Properties predicted by machine learning for materials that may not exist.

[ML-HSE06] Na2In6Te5S6(100) surface (space group I41md, tetragonal), from the bulk band edges: ionization energy = 6.0 eV